Machine-learning estimates for possibly hypothetical materials (not calculations)

ML-r²SCAN+D3 run on amorphous As12Ge8Te80 (remark: a learned potential made the glass) finished: energy of formation = 0.11 eV per atom
ML-r2SCAN run on amorphous As80Sc20 oxynitride with 36% N (remark: a learned potential made the glass) finished: energy of formation = -1.57 eV per atom